Machine-learning estimates, not calculations

4H-SiC in P63mc, As on C's site next to Bi on Si's site | surrogate HSE06 hybrid DFT | binding energy for As_C (q = +1) + Bi_Si (q = -1) ⇌ (As_C–Bi_Si) (q = 0) (isolated defects minus complex): 0.54 eV
α-quartz germanium dioxide, complex of a Ga-on-Ge substitution and a K-on-Ge substitution | ML-HSE06 hybrid DFT | binding energy for neutral pair from neutral constituents (isolated defects minus complex): 2.04 eV
monoclinic HfO2 in P21/c, Ti on Hf's site next to W on Hf's site | ML-estimated HSE06 hybrid DFT | binding energy for E_F = E_v + E_g/2 (isolated defects minus complex): 0.16 eV
bixbyite In2O3 in Ia-3, Hf on In's site next to Nb on In's site | ML-estimated HSE06 hybrid DFT | binding energy for Hf_In (q = +1) + Nb_In (q = +2) ⇌ (Hf_In–Nb_In) (q = +3) (isolated defects minus complex): -0.57 eV
zincblende Si0.5Ge0.5 in F-43m, #216, complex of a Bi-on-Ge substitution and a P-on-Si substitution, chemically ordered alloy | surrogate HSE06 hybrid DFT | binding energy for Bi_Ge (q = +1) + P_Si (q = +1) + e⁻ ⇌ (Bi_Ge–P_Si) (q = +1) (isolated defects minus complex): 0.09 eV
w-aluminum nitride, nitrogen divacancy | ML-estimated HSE06 hybrid DFT (remark: shallow levels aren't counted) | transition level ε(0/-) measured from the VBM: 4.56 eV
hexagonal gallium nitride, complex of a K interstitial defect and an O interstitial defect | ML-HSE06 hybrid DFT | binding energy for E_F = E_v + E_g/2 (isolated defects minus complex): 0.52 eV
β-silicon nitride in P63/m, #176, complex of an O-on-N substitution and a C interstitial defect | surrogate HSE06 hybrid DFT (remark: shallow levels aren't counted) | transition level ε(-/3-) measured from the VBM: 5.47 eV
cubic yttrium oxide, complex of a Hf-on-Y substitution and a Mg-on-Y substitution | surrogate HSE06 hybrid DFT (remark: shallow levels aren't counted) | transition level ε(+/0) measured down from the CBM: 4.94 eV
zinc-blende GaP in F-43m, Cl on P's site next to Se on P's site | ML-estimated HSE06 hybrid DFT | binding energy for Cl_P (q = 0) + Se_P (q = +1) ⇌ (Cl_P–Se_P) (q = +1) (isolated defects minus complex): 0.28 eV
magnesium oxide in Fm-3m, #225, complex of a Mg vacancy defect and a Fe interstitial defect | ML-HSE06 hybrid DFT | binding energy for Vac_Mg (q = -2) + Fe_i (q = +1) ⇌ (Vac_Mg–Fe_i) (q = -1) (isolated defects minus complex): 2.01 eV
monoclinic gallium oxide, gallium divacancy | ML-HSE06 hybrid DFT | binding energy for neutral pair from neutral constituents (isolated defects minus complex): 1.65 eV